Estimates for ideal, clean interfaces

orthorhombic Pd₂B(101) on L12 ThRh₃(111); ML-predicted r2SCAN+rVV10; work of separation W_sep: 4.1 J/m²
rhombohedral Y₂C(0001) on fcc Co(100); ML-predicted r2SCAN+rVV10; work of separation W_sep: 3.2 J/m²
I4/mmm HfH2(101) on Fm-3m Ni(100); ML-predicted r2SCAN+rVV10; work of separation W_sep: 3.9 J/m²
I4/mmm MoSi2(001) on R-3m BaGeF6(10-10); ML-predicted r2SCAN+rVV10 (remark: this method failed a lab check: work of separation); work of separation W_sep: 0.8 J/m²
bcc V(110) on orthorhombic ScSi(001); ML-predicted r2SCAN+rVV10; work of separation W_sep: 3.4 J/m²
tetragonal TaO₂(100) on rhombohedral AlF₃(10-14); ML-predicted r2SCAN+rVV10 (remark: this method failed a lab check: work of separation); work of separation W_sep: 2 J/m²
Heusler Co₂MnGe(110) on spinel ZnAl₂S₄(110); ML-predicted r2SCAN+rVV10 (remark: this method failed a lab check: work of separation); work of separation W_sep: 1.4 J/m²
antifluorite Mg₂Si(111) on trigonal SnSe₂(0001); ML-predicted r2SCAN+rVV10; work of separation W_sep: 0.7 J/m²
C2/m TaSb2(20-1) on F-43m AlSb(110); ML-predicted r2SCAN+rVV10 (remark: this method failed a lab check: work of separation); work of separation W_sep: 0.8 J/m²
CuPd(110)–Zr-terminated orthorhombic perovskite-type CaZrO₃(010) interface; ML-predicted r2SCAN+rVV10 (remark: this method failed a lab check: a work of adhesion's change between two substrates); work of separation W_sep: 1.4 J/m²
cubic Ge(111) on cubic GaP(111)B; ML-predicted r2SCAN+rVV10; work of separation W_sep: 1.9 J/m²
orthorhombic ZrSi(010) on rock-salt ErAs(100); ML-predicted r2SCAN+rVV10; work of separation W_sep: 1.4 J/m²
hexagonal BN(0001) on cubic Li₂Se(111); ML-predicted r2SCAN+rVV10; work of separation W_sep: 0.3 J/m²
P4/mcc TaTe4(100) on P42/mnm CoF2(100); ML-predicted r2SCAN+rVV10 (remark: this method failed a lab check: work of separation); work of separation W_sep: 0.3 J/m²
L12 NbIr₃(110) on cubic CdTe(110); ML-predicted r2SCAN+rVV10 (remark: this method failed a lab check: work of separation); work of separation W_sep: 2.2 J/m²
Pbcn FeAl3Si2(100) on Fm-3m ZrO2(111); ML-predicted r2SCAN+rVV10 (remark: this method failed a lab check: work of separation); work of separation W_sep: 1.2 J/m²
hexagonal Ti₂GaC(10-10) on tetragonal Ti₂N(110); ML-predicted r2SCAN+rVV10; work of separation W_sep: 3.6 J/m²
trigonal PtSe₂(0001) on hexagonal Mo₂GaC(0001); ML-predicted r2SCAN+rVV10; work of separation W_sep: 2.3 J/m²
cubic ThN(111) on tetragonal MgF₂(100); ML-predicted r2SCAN+rVV10 (remark: this method failed a lab check: work of separation); work of separation W_sep: 0.8 J/m²
rhombohedral LaAlO₃(10-11) on cubic ZrO₂(111); ML-predicted r2SCAN+rVV10; work of separation W_sep: 1 J/m²
L21 Co₂MnAl(111) on rock-salt PaN(100); ML-predicted r2SCAN+rVV10; work of separation W_sep: 3.6 J/m²
fcc Pd(100) on bcc Na(110); ML-predicted r2SCAN+rVV10; work of separation W_sep: 1.9 J/m²
cubic HfN(100) on rhombohedral BaTiF₆(10-10); ML-predicted r2SCAN+rVV10 (remark: this method failed a lab check: work of separation); work of separation W_sep: 1.4 J/m²
cubic ZnS(110) on vacancy-ordered double perovskite Cs₂ZrCl₆(110); ML-predicted r2SCAN+rVV10; work of separation W_sep: 0.3 J/m²
orthorhombic AlGaN₂(110) [wurtzite (10-10)] on orthorhombic Sr₂Ge(100); ML-predicted r2SCAN+rVV10; work of separation W_sep: 1.5 J/m²
cubic FeRh(100) on cubic Ti₂C(100); ML-predicted r2SCAN+rVV10; work of separation W_sep: 4.3 J/m²
cubic HoTl(110) on monoclinic TaON(100); ML-predicted r2SCAN+rVV10 (remark: this method failed a lab check: work of separation); work of separation W_sep: 1.9 J/m²
Rh(001) on YTaO4(−111) (M′-fergusonite structure); ML-predicted r2SCAN+rVV10 (remark: this method failed a lab check: a work of adhesion's change between two substrates); work of separation W_sep: 1.4 J/m²
P4/mmm CuAu(110) on P63/mcm Zr5Al3C(10-10); ML-predicted r2SCAN+rVV10; work of separation W_sep: 3.3 J/m²
Tl(0001)–W-terminated tungsten carbide-type WC(0001) interface; ML-predicted r2SCAN+rVV10 (remark: this method has passed no lab check, and failed one on pairs that react); work of separation W_sep: 2.2 J/m²
Pnma Co2Si(100) on P3121 GeO2(01-11); ML-predicted r2SCAN+rVV10 (remark: this method failed a lab check: work of separation); work of separation W_sep: 2.5 J/m²
P6/mmm MgB2(0001) on I41/a CaWO4(101); ML-predicted r2SCAN+rVV10 (remark: this method failed a lab check: work of separation); work of separation W_sep: 0.8 J/m²